Estimates, from a fitted model

compound | ML-estimated volume per atom [Å³]
AlLa$_3$Br$_3$ = 32.1
PH$_8$C$_5$Cl$_2$O$_4$F = 11.93
CuSrSiH$_2$O$_5$ = 10.89
KGd = 49.6
PbRh$_2$Nd$_6$ (Immm) = 27.8
Ni$_3$Bi$_{0.9}$Ga$_{0.1}$ = 13.79
Ho$_4$Cl$_2$O$_5$ = 16.17
AgFe$_6$K$_5$O$_{27}$ = 16.00
In$_6$MnCa$_6$O$_{16}$ = 13.29
FeMn2ClO5 = 13.32
Ba3Ca6Al4Cu3Ge9 = 23.9
CaB2H16P0.32C3.68O = 8.85
Sr2CaCr2CuF14 = 13.01
AuKSr$_4$C$_4$O$_4$ = 17.62
K2F2Al2OSe2 = 21.1
FeP$_4$O$_4$Cl$_3$ = 20.6
EuNi10As6 = 13.76
TlKAs$_4$Se$_2$O$_{15}$ = 14.95
Sn0.4Pb0.6I4 = 44.9
Rb4TbV3As6S26 = 25.5
LaKI$_4$ = 43.8
PrP4O12Cl = 14.36
Pt$_3$SnLi = 16.06
Te$_5$PH$_5$AuClO = 21.6
Al1.2Au0.8CuI8 = 38.5
V$_2$SrRb$_2$O$_7$ = 17.63
Er$_2$SO$_6$ = 11.85
DyGeIr = 18.49
MnH6C4N6Se3 = 14.09
Mn$_2$CCl$_2$O$_3$ = 15.91
KB$_2$PO$_6$ = 11.21
Au$_5$Tl$_7$S$_6$ = 25.5